Machine-learning estimates, not calculations

Q: What does estimated HSE06 give for the Hf_Al-N_i complex in cubic AlAs?
A: The fixed-charge binding energy (q = 0) is 1 eV.

Task: estimate the ML-HSE06 result for the nearest-neighbour pair of a single Hf atom replacing Al and substitutional Sc on the La site in rhombohedral LaAlO3.
Answer: neutral binding energy 0.21 eV

Task: estimate the surrogate HSE06 result for the V_B-Mn_i complex in cubic BN.
Answer: binding energy at E_F = the valence band's top 4.25 eV

Q: What does ML-HSE06 give for a nearest-neighbor pair of manganese substituting for silicon and carbon on the zirconium site in zircon, ZrSiO4?
A: The binding energy of the +3 complex is 0.92 eV.

Task: estimate the estimated HSE06 result for In at a site normally held by Zr with Ta at a site normally held by Zr as its nearest neighbour in monoclinic ZrO2.
Answer: fixed-charge binding energy (q = -1) 0.06 eV

Q: What does ML-HSE06 give for a nearest-neighbor pair of a lithium interstitial and interstitial hydrogen in silicon?
A: The pair binding energy at total charge +2 is -0.31 eV.

Q: What does ML-predicted HSE06 give for sulfur replacing a carbon atom paired with sulfur substituting for carbon in 4H-SiC?
A: The pair binding energy for a Fermi level at the conduction band's bottom is 0.27 eV.

Task: estimate the ML-predicted HSE06 result for I on the N sublattice next to the C_Ga substitutional defect in wurtzite GaN (P63mc).
Answer: binding energy in the neutral charge state 2.33 eV

Q: What does surrogate hybrid DFT (HSE06) give for a vanadium interstitial defect neighboring a substitutional Al impurity at the Si site in alpha-quartz silica?
A: The binding energy of the complex (positive means attraction) for (Al_Si-vanadium_i)^{-} from Al_Si^{-} + vanadium_i^{0} is 0.33 eV.

Task: estimate the ML-estimated HSE06 result for Na at an interstitial site directly beside the Ge_Hf substitutional defect in HfZrO4 (Pc) (an ordered alloy).
Answer: binding energy of the complex formed via Ge_Hf(0) + Na_i(+1) → Ge_Hf–Na_i(+1) 0.52 eV

Task: estimate the ML-estimated DFT-HSE06 result for Sb on Ge's site next to interstitial vanadium (V, which isn't a vacancy) in diamond-cubic Ge (Fd-3m).
Answer: pair binding energy (Sb$_{Ge}^{+}$ + vanadium$_{i}^{+}$ → (Sb$_{Ge}$-vanadium$_{i}$)$^{2+}$, energy cost of separating the pair) -0.12 eV

Q: What does ML-estimated HSE06 give for the F_As-Mn_i complex in zinc-blende GaAs?
A: The complex binding energy for total charge +2 is 0.62 eV.

Task: estimate the estimated HSE06 result for Sc on In's site next to interstitial N in zinc-blende InP.
Answer: fixed-charge binding energy (q = +1) 0.4 eV

Q: What does surrogate HSE06 give for interstitial F next to a Li_i interstitial in cubic BAs (F-43m)?
A: The pair binding energy for a Fermi level at mid-gap is 0.95 eV.

Q: What does ML-HSE06 give for the Mg_Ga substitutional defect with Si at a site normally held by Ga as its nearest neighbour in InGaZnO4 (P2/m) (an ordered alloy)?
A: The binding energy for all-neutral constituents is 3.08 eV.

Q: What does surrogate HSE06 give for the C_O substitutional defect and substitutional Na on the Zn site on neighbouring sites in wurtzite ZnO (P63mc)?
A: The equilibrium binding energy at mid-gap is 0.6 eV.